# Values estimated by a neural network for possibly hypothetical materials

Formula  Symmetry  System  Functional  Work function [eV]
ScInO (10-11) surface  R-3m  -  ML-r2SCAN meta-GGA  3.5
HfNb2AlB4  I4/mmm  (001) surface  ML-r2SCAN meta-GGA  4.0
SrY2Ta2UN6 (102) surface  Pnma  -  ML-r2SCAN meta-GGA  2.6
Mg3Zr2In18Pt (001) surface  Pmmm  -  ML-r2SCAN+rVV10  4.1
Hf5GaSb2 (10-1) surface  C2  -  ML-r2SCAN meta-GGA  3.9
HfTaB4  P6/mmm  (10-13) surface  ML-r2SCAN meta-GGA  4.1
Hf4NS5 (201) surface  C2/m  -  ML-r2SCAN meta-GGA  4.4
CaPd4Ge2  P42/mnm  (201) surface  ML-r2SCAN meta-GGA  4.1
Ti2CuGe4 (061) surface  Cmcm  -  ML-DFT-LDA  4.7
RuAl4 (100) surface  I4/m  -  ML-r2SCAN meta-GGA  4.2
PdRhPt2 (001) surface  P4/mmm  -  ML-r2SCAN meta-GGA  4.9
LiMgRhAl  F-43m  (210) surface  ML-DFT (PBEsol)  3.6
PrSn3 (111) surface  Pm-3m  -  ML-r2SCAN meta-GGA  3.8
MgMnIr4 (010) surface  C2/m  -  ML-r2SCAN meta-GGA  4.5
YbMg2N2  P-3m1  (0001) surface  ML-r2SCAN meta-GGA  3.0
CoNi2 (10-10) surface  P63/mmc  -  ML-DFT-LDA  5.2